formula & symmetry & system & functional & remark & result \\
\hline
IrRuO4 & I41/a & - & ML-DFT (r2SCAN) & without LO-TO splitting & highest phonon wavenumber at q = 0 (without LO–TO splitting) 699 cm-1 \\
Al & Fm-3m & dilute Ca solute & ML-DFT (r2SCAN) & - & dissolution energy from the elemental solute 0.26 eV \\
Ag$_{3}$Ba on top of ZrO$_{2}$ & - & - & ML-DFT (r2SCAN) & a learned potential made the glass & W$_{sep}$ (unrelaxed) 1.72 J m-2 \\
PdPt on top of SiO$_{2}$ & - & - & ML-DFT (r2SCAN) & a learned potential made the glass & W$_{sep}$ (unrelaxed) 0.39 J m-2 \\
germanium monosulfide & #15 & - & ML-r2SCAN+rVV10 & - & estimated band gap E$_{g}$ 0.85 eV \\
amorphous Y57Mg43 oxide & - & - & ML-r2SCAN with HSE06's shift & a learned potential made the glass; this method failed a lab check & estimated optical band gap E$_{g}$ from the Tauc plot 4.98 eV \\
ZnScGaO$_{4}$ & #160 & Sb dopant on an O site & ML-hybrid DFT (HSE06) & further charges may be stable & charge-state transition level (0/1−) referenced to the VBM 3.19 eV \\
ScCuZn & Cmcm & neutral Sc vacancy, Sc-rich & ML-DFT (r2SCAN) & - & formation energy 2.62 eV \\
RePt & #187 & (0001)-oriented surface & ML-DFT (r2SCAN) & - & workfunction 5.32 eV \\
a-HfSiO$_{x}$N$_{y}$ (Hf:Si = 58:42, O:N = 20:80) & - & - & ML-r2SCAN+rVV10 & a learned potential made the glass & formation energy per atom -1.81 eV atom⁻¹ \\
BaSn$_{0.25}$Ti$_{0.75}$O$_{3}$/YInO$_{3}$ heterojunction, coherently strained to (001)-oriented PrScO$_{3}$ & - & - & an ML model of a dielectric-dependent hybrid with spin–orbit coupling & this method failed a lab check & CBM of YInO$_{3}$ relative to BaSn$_{0.25}$Ti$_{0.75}$O$_{3}$ 1.40 eV \\
HfMg$_{2}$Se$_{2}$S$_{2}$ & #26 & - & ML-DFT (r2SCAN) & - & hole mass 0.74 m₀ \\
half-Heusler TbPtSb & - & Ga dopant on a Sb site & ML-r2SCAN with HSE06 band edges & further charges may be stable; 4f levels left out & charge-state transition level (0/1−) referenced to the VBM 0.05 eV \\
monolayer WSSe (S side down) on HfSiS & - & - & ML-r2SCAN+rVV10 with HSE06 band edges & this method failed a lab check & n-type SBH 0.79 eV \\
monolayer HfS2 on Sb(0001) & - & - & ML-r2SCAN+rVV10 & - & W$_{ad}$ (unrelaxed) 0.25 J m-2 \\
a-Ge$_{48}$Se$_{12}$Te$_{40}$ & - & - & ML-DFT (r2SCAN) & a learned potential made the glass & ε(0) 29.6 \\
Ba$_{2}$MnUO$_{6}$ & #225 & evaluated at temperature T = 300 K & ML-r2SCAN+U & - & monoisotopic lattice thermal conductivity 3.5 W/(m K) \\
B$_{0.8}$Sn$_{0.2}$O$_{1.37}$N$_{0.15}$/4H-SiC & - & - & ML-r2SCAN with hybrid band edges & a learned potential made the glass; this method failed a lab check & CBM of B$_{0.8}$Sn$_{0.2}$O$_{1.37}$N$_{0.15}$ relative to 4H-SiC 1.31 eV \\
RbNbSe$_{2}$ & #194 & - & ML-DFT (r2SCAN) & - & estimated band gap E$_{g}$ 0.80 eV \\
hexagonal Pd$_{2}$Si(10$\bar{1}$0) contact on trigonal Sm$_{2}$O$_{2}$S(01$\bar{1}$1) & - & - & ML-r2SCAN+rVV10 with HSE06 band edges & this method failed a lab check; 4f levels left out & n-type SBH 1.39 eV \\
Y$_{2}$V$_{3}$N$_{3}$O$_{18}$ & #14 & - & ML-r2SCAN+rVV10 & - & formation energy from the elements -2.01 eV atom⁻¹ \\
hexagonal TiB$_{2}$(10$\bar{1}$2) contact on orthorhombic Ca$_{2}$Ge(100) & - & - & ML-r2SCAN+rVV10 with HSE06 band edges & this method failed a lab check & n-type SBH 0.25 eV \\
bcc antimony & - & isolated Au solute atom & ML-DFT (r2SCAN) & - & dissolution energy from the elemental solute 0.15 eV \\
Ra$_{3}$AsO$_{2}$N$_{2}$H & #14 & - & ML-hybrid DFT (HSE06) & - & estimated band gap E$_{g}$ 3.28 eV \\